Surrogate-model predictions

Diffusing Fe interstitials carrying total charge +2 in ZnTe in F-43m (zinc-blende) was studied in ML-predicted r2SCAN, where its rate-limiting migration barrier equals 0.55 eV.

Within ML-predicted HSE06, La in interstitial configuration, q = +3 in ZnSe (zinc-blende) is found to have a migration barrier of 1.47 eV.

Ru in interstitial configuration in charge state +2 in silicon was studied in estimated HSE06, where its migration barrier equals 1.34 eV.